Estimates from a network trained on simulations for possibly hypothetical materials (not simulated directly)

ML-r²SCAN gives LaV4Sn2Pd3Rh7 [I-4m2] a width of hyperbolic range of 0.000 eV.
ML-r2SCAN+rVV10 gives a monoclinic C8H4ClN2OIn(0 1 2) slab [P21/c, No. 14] (from the bulk band edges) an electron affinity of 4.05 eV.